ML-r2SCAN predicts that the (11-20) surface of Tl2Fe2PdCO8 (P-62m) has a surface energy γ of 0.58 J/m^2.

ML-r2SCAN gives a dilute Ir solute in Ru (Im-3m) a heat of solution with respect to the pure elemental solute of -0.04 eV.

ML-r2SCAN+rVV10 with HSE06 band edges gives R3̄m RbNdS₂(101̄4)/F4̄3m ScNiSb(100) (remark: 4f levels left out) a valence band lineup (RbNdS₂ measured from ScNiSb) of -2.70 eV.

ML-r2SCAN gives platinum (011) (Ibam, orthorhombic) a surface energy γ of 1.75 J/m^2.